Predictions of a model fitted to DFT (not first-principles results).

* Ta2ZnN4 (No. 227), N_i center: ML-DD-RSH-CAM (remark: further charges may be stable) (0/1-) level relative to the valence band maximum 1.11 eV
* Na6OI4 (No. 167): ML-r2SCAN meta-GGA shear modulus 10.4 GPa
* Al(001)/NiSi(011) interface: ML-r2SCAN+rVV10 (remark: this method failed a lab check) reversible work per unit area to separate the interface into two free surfaces 2.36 J m-2
* Pb2ZrTiO6(110) [perovskite (100)]/SrBi2Ta2O9(100) stack: ML-r2SCAN+rVV10 (remark: this method failed a lab check) work per unit area to separate the interface into two free surfaces 1.66 J m-2
* BeZnS2 (No. 29): ML-HSE06 hybrid DFT predicted bandgap energy 4.46 eV
* Fe3N2Cl2(0001) slab (No. 166): ML-r2SCAN meta-GGA work function φ 5.27 eV
* Ir5BaB3 (No. 15): ML-r2SCAN meta-GGA plasma frequency ω_p 3.43 eV
* P-43m Cu3VSe4(100) on Fddd Sc2S3(001): ML-r2SCAN+rVV10 with HSE06 band edges valence band discontinuity ΔE_v (positive if higher in Cu3VSe4) 0.23 eV
* FeGaN (No. 166): ML-r2SCAN meta-GGA formation energy per atom -0.08 eV per atom
* AuAgNa4As2(111) slab (No. 12), from the bulk band edges: ML-HSE06 hybrid DFT E_vac − E_VBM 3.47 eV
* 2L-AuTeBr: ML-r2SCAN+rVV10 (remark: this method failed a lab check) energy per unit area required to separate the layers 0.265 J m-2
* Y0.96Si0.04Ox glass: ML-r2SCAN with HSE06's shift (remark: a learned potential made the glass; this method failed a lab check) predicted Tauc band gap 5.22 eV
* Fm-3m GeTe(110) on R-3m KYS2(10-14): ML-r2SCAN+rVV10 with HSE06 band edges valence band discontinuity ΔE_v (positive if higher in GeTe) 1.90 eV
* PtRh7Ge2 (No. 156): ML-r2SCAN meta-GGA shear modulus 85 GPa
* BiHg2I2 (P-1): ML-r2SCAN+rVV10 formation energy per atom -0.23 eV per atom
* NbPtSi on InGaAs2(001): ML-r2SCAN with HSE06 band edges (remark: this method failed a lab check) Schottky barrier to the conduction band 0.00 eV
* antimony-sulfur glass (30 at.% Sb and 70 at.% S): ML-r2SCAN+D3 (remark: a learned potential made the glass) formation energy per atom -0.11 eV per atom
* Si0.9375Ge0.0625/Si0.4375Ge0.5625 heterostructure, pseudomorphic on Si(110): ML-HSE06 + spin-orbit coupling (remark: this method failed a lab check) valence band discontinuity ΔE_v (positive if higher in Si0.9375Ge0.0625) -0.54 eV
* gallium(III) sulfide (No. 44), N_S center: ML-HSE06 hybrid DFT (remark: further charges may be stable) (0/1-) level relative to the valence band maximum 0.51 eV
* Ta2Ag2SrO7 (No. 139): ML-r2SCAN meta-GGA hole effective mass m_h* 2.59 mₑ
* LaPt5 on top of InAs(001): ML-r2SCAN meta-GGA interface energy 0.36 J m-2
* CuCoNaTeSe (No. 119), Na–Cu antisite pair, charge: 0: ML-r2SCAN meta-GGA antisite pair formation energy (nearby sites) 1.25 eV
* V(110)/Hf-ended SrHfO3(101) interface: ML-r2SCAN+rVV10 with HSE06 band edges Schottky barrier to the conduction band 1.75 eV
* BeGeAsP (No. 9): ML-r2SCAN meta-GGA hole effective mass m_h* 0.33 mₑ